Estimates, from a fitted model

For each compound: ML-estimated fundamental gap [eV]; ML-estimated average volume per atom [Å³]; ML-estimated bulk modulus [GPa]
SrCa2YAgSe5: 2.21, 25.6, 50.0
Cu2In2GeS6: 1.85, 21.1, 51
K3ScTi2O7: 4.01, 14.64, 81
Rb3AlP2: 1.58, 33.0, 20.4
KAlZn2Br2O3: 5.81, 21.9, 31.8
Cs3HfHgTe9In3: 1.30, 38.2, 16.5
K0.92Rb0.08VO3: 2.95, 16.16, 28.6
Cd0.73Mg0.27Se: 2.35, 27.4, 52